Estimates only: a machine-learned model predicted what each named method would give, and no value below is a calculation or measurement. Some random noise has been added.

The ML-estimated HSE06 number for the pair binding strength (energy by which the neutral pair lies below its separate neutral constituents) of the F interstitial taken up by the V_N defect in orthorhombic Si2N2O is 5.4 eV.
In ML-estimated HSE06, the neutral-state binding energy associated with Ni at an interstitial site directly beside an extra Pd atom between lattice sites in CdTe is about 0.56 eV.
In the case of a single Zn atom replacing C immediately neighbouring Mn on a host lattice site in C (Fd-3m), the neutral complex binding energy from ML-estimated HSE06 is 1.0 eV.
Next is an extra Zn atom between lattice sites and substitutional B on the Sc site on neighbouring sites in Sc2O3 (Ia-3), where ML-estimated HSE06 puts the binding energy (drop in energy from two distant neutral defects to one neutral pair) at 2.55 eV.
Method: ML-estimated HSE06; property: pairing energy (isolated neutral defects minus neutral pair, positive if bound); structure: Y2O3 (Ia-3) with substitutional Fe on the Y site sitting right next to Pt at an interstitial site; value: 2.47 eV.
When an interstitial vanadium atom with As at a site normally held by F as its nearest neighbour in CaF2 is treated with ML-estimated HSE06, the defect-pair binding energy (all species neutral, positive for attraction) is about 5.40 eV.
Using ML-estimated HSE06, we find that the association energy (energy released on pairing, with all species neutral) for the nearest-neighbour pair of Bi at a site normally held by O and an extra Cl atom between lattice sites in bixbyite Y2O3 is about 1.9 eV.
Using ML-estimated HSE06, we find that the pair binding energy for Co at a site normally held by Hf in the first coordination shell of Mg substituting for Hf in HfO2 (Pca21) (remark: all defects neutral) is 0.4 eV.
If you need the neutral-pair binding energy for a single B interstitial directly beside Cr at an interstitial site in BN (P63/mmc), ML-estimated HSE06 gives about 2.3 eV.
Using ML-estimated HSE06, we find that the defect binding energy (pair and separate parts all uncharged, positive means bound) for the Sc interstitial directly beside substitutional Mg on the Zn site in zinc-blende ZnS is 0.69 eV.
